Surrogate-model predictions

4H-CSi, Mo dopant on a Si site neighboring a S dopant on a C site (Mo_Si–S_C) by ML-estimated HSE06 (remark: shallow levels aren't counted) -> charge-state transition level (2+/+) referenced to the VBM 1.73 eV
orthorhombic N2OSi2, diffusion of interstitial Pt, doubly positive by surrogate HSE06 -> migration barrier 0.84 eV
Si, diffusion of interstitial Al, triply positive by surrogate r2SCAN -> migration barrier 1.09 eV
Ga2O3 (C2/m), Re migration by the interstitial mechanism, β-phase, charge +1 by estimated r2SCAN -> migration barrier 1.28 eV
InGaZnO4 (P2/m), Zr on Zn's site next to interstitial N, an ordered alloy by surrogate HSE06 (remark: shallow levels aren't counted) -> charge-state transition level (3+/2+) referenced to the VBM 0.83 eV
HfO4Zr (Pc), La dopant on a Hf site neighboring a W dopant on a Zr site (La_Hf–W_Zr), atomically ordered alloy by ML-predicted HSE06 (remark: shallow levels aren't counted) -> charge-state transition level (3−/4−) referenced to the VBM 5.16 eV
θ-Al2O3, diffusion of interstitial I, singly negative by estimated HSE06 -> migration barrier 0.99 eV
monoclinic HfO2 (P21/c), P dopant on a Hf site neighboring a W dopant on a Hf site (P_Hf–W_Hf) by ML-estimated HSE06 -> complex binding energy ((P_Hf–W_Hf)⁻ from P_Hf⁻ + W_Hf⁰, energy released on pairing) 0.2 eV
OZn, diffusion of interstitial Ni, singly positive by ML-estimated r2SCAN -> migration barrier 0.49 eV
2H-MoS2 (P63/mmc), Nb dopant on a Mo site neighboring a Ta dopant on a Mo site (Nb_Mo–Ta_Mo) by estimated HSE06 -> complex binding energy ((Nb_Mo–Ta_Mo)⁻ from Nb_Mo⁻ + Ta_Mo⁻ + h⁺, energy released on pairing) -0.22 eV
rutile O2Ti (P42/mnm), Ga dopant on a Ti site neighboring Fe at an interstitial site (Ga_Ti–Fe_i) by ML-estimated HSE06 (remark: shallow levels aren't counted) -> charge-state transition level (2+/+) referenced to the VBM 1.24 eV
zincblende SZn, Na dopant on a Zn site neighboring N at an interstitial site (Na_Zn–N_i) by ML-HSE06 -> complex binding energy ((Na_Zn–N_i)⁻ from Na_Zn⁻ + N_i⁰, energy released on pairing) 0.41 eV
diamond-cubic C, diffusion of interstitial Sb, singly negative by ML-predicted r2SCAN -> migration barrier 5.82 eV
MgO, diffusion of interstitial Ti, triply positive by surrogate r2SCAN -> migration barrier 1.82 eV
low quartz (O2Si), Sc dopant on a Si site neighboring Na at an interstitial site (Sc_Si–Na_i) by surrogate HSE06 (remark: shallow levels aren't counted) -> charge-state transition level (+/0) referenced to the VBM 0.67 eV
beta-N4Si3 (P63/m), La dopant on a Si site neighboring a Sr dopant on a Si site (La_Si–Sr_Si) by surrogate HSE06 -> complex binding energy ((La_Si–Sr_Si)²⁻ from La_Si⁻ + Sr_Si⁻, energy released on pairing) 0.35 eV